Machine-learning estimates, not calculations

B2 YAg(111)/fcc Cu(110) interface / ML-estimated r2SCAN+rVV10 / separation work: 2.67 J/m^2
P4/nmm PaAs2(001) on P6422 TaSi2(10-10) / ML-estimated r2SCAN+rVV10 / separation work: 1.97 J/m^2